Learned estimates of DFT results for real and hypothetical materials.

Compound, Space group, System, Theory, Remark, Result
amorphous Si65In35 oxide, -, -, ML-r2SCAN+rVV10, a learned potential made the glass, density 3.7 g/cm³
SrCN2, P-1, -, ML-r2SCAN meta-GGA, -, formation energy -0.9 eV/atom
Pd, -, dilute-limit La incorporation, ML-r2SCAN meta-GGA, -, heat of solution from its element -2.6 eV
crystalline TaWN2 on amorphous HfSiO4 with 2 O/nm² between them, -, -, ML-r2SCAN meta-GGA, a learned potential made the glass; this method failed a lab check, effective work function 5.5 eV
BaLaMgSbO6, Pc, temp. 300 K, ML-r2SCAN meta-GGA, -, isotopically pure lattice thermal conductivity 3.1 W/(m K)
cubic Ba2MgWO6 (110) on an orthorhombic Na2PtO2 (001) substrate, -, -, ML-r2SCAN+rVV10 with HSE06 band edges, -, valence offset (film less substrate) -2.5 eV
Ga (010)/AlF3 (10−10) (rhombohedral trifluoride type) stack, -, -, ML-r2SCAN+rVV10 with HSE06 band edges, -, electron barrier 2.8 eV
SrFeIrO6, P-31c, "(10-13) surface, from the bulk band edges", ML-r2SCAN meta-GGA, -, ionization energy 5.8 eV